Surrogate-model predictions

Formula	Space group	System	Method	Remark	Result
β-Si3N4	-	Ge on Si's site next to S on N's site	ML-predicted HSE06	shallow levels aren't counted	+1/-1 level relative to the VBM 3.58 eV
B4 ZnO	-	Ag_Zn-B_Zn complex	ML-HSE06	shallow levels aren't counted	charge transition level (+1/0) below the conduction band minimum 1.69 eV
bixbyite Sc2O3	-	+2 state of Pt_i	estimated r2SCAN	-	migration energy 1.79 eV
β-Ga2O3	-	vacancy of Ga next to interstitial Li	ML-estimated HSE06	shallow levels aren't counted	transition level for -1/-2 relative to the VBM 1.71 eV
Hf0.5Zr0.5O2 in hafnia's polar orthorhombic form, with Hf and Zr in alternate (001) planes	-	one Sc atom in place of a host Zr atom with the Al_Hf substitutional defect as its nearest neighbour	ML-predicted HSE06	-	binding energy at E_F = mid-gap -0.07 eV
monoclinic HfO2	P21/c	Te on O's site next to interstitial N	ML-HSE06	shallow levels aren't counted	energy of the +3/+1 transition below the conduction band bottom 3.82 eV
3C-SiC	F-43m	Mn on C's site next to interstitial Be	estimated HSE06	-	association energy for Mn_C(0) + Be_i(+2) → Mn_C–Be_i(+2) 0.94 eV
cubic ZnTe	-	Al on Zn's site next to Ta on Zn's site	ML-HSE06	shallow levels aren't counted	+2/+1 level, VBM-referenced 1.4 eV
zinc-blende ZnS	-	Te_S bound to a nearest-neighbour S vacancy with charge +2	ML-predicted HSE06	-	hopping barrier for long-range diffusion 2.03 eV
anatase TiO2	I41/amd	interstitial Ni next to interstitial Ni	ML-HSE06	shallow levels aren't counted	+4/+3 thermodynamic level (from VBM) 2.24 eV
wurtzite GaN	-	F interstitial paired with C at a site normally held by N at nearest-neighbour distance	surrogate HSE06	-	binding energy for C_N(+3) + F_i(+1) → C_N–F_i(+4) 3.24 eV
bulk 2H-WS2	-	Mo_W-Zn_W complex	surrogate HSE06	-	neutral-state association energy 0.01 eV
orthorhombic Si2N2O	-	single Al atom replacing Si as a nearest neighbour of Sn occupying one Si site	ML-HSE06	shallow levels aren't counted	transition level above valence band (+1/0) 0.07 eV
Cu2O	Pn-3m	Ti_Cu-Cr_i complex	estimated HSE06	shallow levels aren't counted	+1/0 level relative to the VBM 1.53 eV
wurtzite AlN	-	Br-on-N substitution immediately neighbouring the C-on-N substitution	ML-predicted HSE06	-	binding energy associated with Br_N(+2) + C_N(0) → Br_N–C_N(+2) 0.31 eV
Al2O3	C2/m	Fe(i) in the 0 charge state, θ-phase	surrogate HSE06	-	kinetic barrier to long-range diffusion 0.19 eV
rutile SnO2	P42/mnm	In_Sn-Zr_Sn pair	surrogate HSE06	shallow levels aren't counted	ε(0/-1) − E_V 0.77 eV
silicon	-	nearest-neighbour configuration of one Bi atom in place of a host Si atom and substitutional Be on the Si site	ML-estimated HSE06	-	binding energy for E_F pinned at the conduction band's bottom 1.19 eV
BN	F-43m	Cd_B substitutional defect paired with a single Al atom replacing B at nearest-neighbour distance	ML-HSE06	-	binding energy (positive if they attract) (Al_B(0) + Cd_B(+1) → Al_B–Cd_B(+1)) 0.17 eV
hexagonal GeO2	-	Ni interstitial and the Cl_i defect on neighbouring sites	ML-predicted HSE06	-	defect-pair binding energy for Cl_i(+1) + Ni_i(+1) → Cl_i–Ni_i(+2) -0.38 eV
α-quartz SiO2	-	extra Cu atom between lattice sites as a nearest neighbour of an interstitial Be atom	ML-HSE06	-	binding energy (positive if they attract) (Be_i(0) + Cu_i(-1) → Be_i–Cu_i(-1)) 0.76 eV
bixbyite In2O3	-	diffusing Cr interstitials, q = +4	estimated HSE06	-	migration barrier 1.19 eV
zinc-blende SiGe	F-43m	La at a site normally held by Si in the first coordination shell of interstitial F, an ordered alloy	estimated HSE06	-	binding energy (Fermi level at the valence band's top) 0.57 eV
zinc-blende GaSb	-	nearest-neighbor pair of an extra, interstitial fluorine atom and a Ga_Sb substitution	ML-estimated HSE06	shallow levels aren't counted	0/-1 transition level relative to the CBM (downward) 0.6 eV